These calculated values have been blurred a little, so none is exact

When a complex of interstitial carbon and a substitutional vanadium impurity at the silicon site in 4H-SiC (P63mc, #186) is calculated with approximate HSE, the transition level ε(1+/0) measured down from the CBM is 1.8 eV.

We ran approximate HSE on C on N's site in β-Si3N4 (P63/m) and found that its transition level ε(1+/0) measured down from the CBM is 4.26 eV.